At the ML-r2SCAN+rVV10 level, SrMnTe₂Pd₄F₁₆ in P2₁, monoclinic shows an average electron effective mass of 6 m0. According to ML-DFT (r2SCAN), ordered Cd₀.₂Zn₀.₈Se in I4̄m2, tetragonal has an average electron effective mass of 0.13 m0. According to ML-r2SCAN+U, RbLiUBr6 in P-31c has an average electron effective mass of 37 m0. According to ML-r2SCAN+rVV10, BaAsS2Br in C2/m has an average electron effective mass of 0.6 m0. According to ML-r2SCAN+rVV10, C20H16N2O2 in P21/c has an average electron effective mass of 5 m0. At the ML-r2SCAN+U level, La4Y2O9 in C2/m shows an average electron effective mass of 0.8 m0. At the ML-r2SCAN+rVV10 level, Y₃SBr₇ in P3m1, trigonal shows an average electron effective mass of 1.3 m0. At the ML-DFT (r2SCAN) level, GaSeF in P2₁/m, monoclinic shows an average electron effective mass of 0.3 m0. At the ML-DFT (r2SCAN) level, Mg2VO3(PO4) in Cm shows an average electron effective mass of 9 m0. At the ML-DFT (r2SCAN) level, Nb₂Ni₃Se₈ in Pbam, orthorhombic shows an average electron effective mass of 0.7 m0. According to ML-r2SCAN+rVV10, ordered CdC₂Br₀.₅Cl₂.₅NO in C2/c, monoclinic has an average electron effective mass of 6 m0. According to ML-r2SCAN+rVV10, KZrSe₂S in P1̄, triclinic has an average electron effective mass of 0.9 m0. According to ML-DFT (r2SCAN), CuZn₂F₆ in P2₁/c, monoclinic has an average electron effective mass of 32 m0. According to ML-r2SCAN+U, BaCoF₄ in Cmc2₁, orthorhombic has an average electron effective mass of 30 m0. According to ML-DFT (r2SCAN), Rb₂Ba₂MgIn₄MoO₁₃ in Pc, monoclinic has an average electron effective mass of 1.0 m0. At the ML-r2SCAN+rVV10 level, RbKGeS₃ in C2/m, monoclinic shows an average electron effective mass of 1.1 m0. At the ML-DFT (r2SCAN) level, N₃O₃Fe in R3̄, rhombohedral shows an average electron effective mass of 11 m0. At the ML-r2SCAN+U+rVV10 level, Re₂CaI₆ in C2/m, monoclinic shows an average electron effective mass of 2.2 m0. At the ML-DFT (r2SCAN) level, Y₂UO₆ in Immm, orthorhombic shows an average electron effective mass of 4 m0. According to ML-r2SCAN+rVV10, Ba₄U₂SnHgSe₁₂ in P2/m, monoclinic has an average electron effective mass of 5 m0. At the ML-r2SCAN+U level, Na₄Cu₂MnTiO₈ in P1̄, triclinic shows an average electron effective mass of 4 m0. At the ML-r2SCAN+rVV10 level, ordered Rb₀.₅Na₀.₅Br₃ in P1̄, triclinic shows an average electron effective mass of 1.3 m0. According to ML-r2SCAN+rVV10, Li₂CaBr₄ in C2/m, monoclinic has an average electron effective mass of 0.6 m0. According to ML-r2SCAN+rVV10, Cs2BaP2O6 in R-3m has an average electron effective mass of 0.7 m0.